Learned estimates of DFT results (not simulated directly):

O4SnTi [I41md], substitutional Sb on the Sn site by ML-r2SCAN with HSE06 band edges (remark: further charges may be stable) → donor level (+1/0) above Ev 3.11 eV
Sc3Se6Y [P21/m], substitutional Br on the Se site by ML-HSE06 (remark: further charges may be stable) → donor level (+1/0) above Ev 1.12 eV
takedaite (B2Ca3O6), substitutional C on the B site by ML-HSE06 (remark: further charges may be stable) → donor level (+1/0) above Ev 3.89 eV
Ag2CdSe3SiTe [Cm], substitutional I on the Te site by ML-HSE06 (remark: further charges may be stable) → donor level (+1/0) above Ev 1.17 eV
HfO2 [P21/c], substitutional Sn on the Hf site by ML-PBE0 (remark: further charges may be stable) → donor level (+1/0) above Ev 0.66 eV
GaMgNS [Pca21], substitutional Te on the N site by ML-r2SCAN with HSE06 band edges (remark: further charges may be stable) → donor level (+1/0) above Ev 3.39 eV
ZnO [F-43m], Cl on O's site by ML-HSE06 (remark: further charges may be stable) → donor level (+1/0) above Ev 2.38 eV
HgS [F-43m], interstitial Cu by ML-r2SCAN+rVV10 with HSE06 band edges (remark: further charges may be stable) → donor level (+1/0) above Ev 0.35 eV
Ga2Na2S3 [C2/m], H in an interstitial position by ML-HSE06 (remark: further charges may be stable) → donor level (+1/0) above Ev 1.61 eV
AlAsO4 [P-1], O vacancy by ML-HSE06 (remark: further charges may be stable) → donor level (+1/0) above Ev 1.63 eV
ScAlCO [P63mc], Si on Al's site by ML-DD-RSH-CAM (remark: further charges may be stable) → donor level (+1/0) above Ev 2.40 eV
Al2N3Y [P-3m1], Al interstitial by ML-r2SCAN with HSE06 band edges (remark: further charges may be stable) → donor level (+1/0) above Ev 2.58 eV
Al2O5Ti [Cmcm], substitutional Nb on the Ti site by ML-HSE06 (remark: further charges may be stable) → donor level (+1/0) above Ev 3.88 eV
AuIn5S8 [F-43m], S-on-In antisite by ML-r2SCAN with HSE06 band edges (remark: further charges may be stable) → donor level (+1/0) above Ev 0.61 eV
Ca4RaSb2Te9V [P1], Te-on-Ra antisite by ML-r2SCAN with HSE06 band edges (remark: further charges may be stable) → donor level (+1/0) above Ev 0.33 eV
CdMg3Po4 [P-43m], substitutional Pm on the Mg site by ML-HSE06 (remark: further charges may be stable; 4f levels left out) → donor level (+1/0) above Ev 1.52 eV
Sr3Ga2P4 [C2/c], P vacancy by ML-DD-RSH-CAM (remark: further charges may be stable) → donor level (+1/0) above Ev 0.99 eV
Ca2LaO6Sb [Pc], La vacancy defect by ML-HSE06 (remark: further charges may be stable) → donor level (+1/0) above Ev 1.25 eV
ZnSiAsP [I212121], Sn on Zn's site by ML-r2SCAN with HSE06 band edges (remark: further charges may be stable) → donor level (+1/0) above Ev 1.56 eV
BaP8Y4 [C2/m], P vacancy defect by ML-r2SCAN with HSE06 band edges (remark: further charges may be stable) → donor level (+1/0) above Ev 1.23 eV
AmO3Rh [Cc], H in an interstitial position by ML-HSE06 (remark: further charges may be stable) → donor level (+1/0) above Ev 1.44 eV
YScO3 [Pnma], V on Y's site by ML-HSE06 (remark: further charges may be stable) → donor level (+1/0) above Ev 2.30 eV
O6Rh3Y [P212121], substitutional Zr on the Y site by ML-HSE06 (remark: further charges may be stable) → donor level (+1/0) above Ev 2.21 eV
In2S3 [I41/amd], Cl on S's site by ML-r2SCAN with HSE06 band edges (remark: further charges may be stable) → donor level (+1/0) above Ev 1.84 eV
GeO5Y2 [Pnma], Ge-on-Y antisite by ML-DD-RSH-CAM (remark: further charges may be stable) → donor level (+1/0) above Ev 4.19 eV
F3MgRb [Pm-3m], substitutional S on the F site by ML-HSE06 (remark: further charges may be stable) → donor level (+1/0) above Ev 2.78 eV
WO(Nb2O7) [C2/m], Cu on W's site by ML-HSE06 (remark: further charges may be stable) → donor level (+1/0) above Ev 0.63 eV
Be2P2Sr [P21/c], substitutional S on the P site by ML-HSE06 (remark: further charges may be stable) → donor level (+1/0) above Ev 1.76 eV
SeZn [P63mc], Se-on-Zn antisite by ML-r2SCAN+rVV10 with HSE06 band edges (remark: further charges may be stable) → donor level (+1/0) above Ev 0.56 eV
Ba4SbAsO [I4mm], As vacancy by ML-HSE06 (remark: further charges may be stable) → donor level (+1/0) above Ev 1.32 eV
Ba2Ge2Te5 [P21/c], Te vacancy defect by ML-HSE06 (remark: further charges may be stable) → donor level (+1/0) above Ev 0.24 eV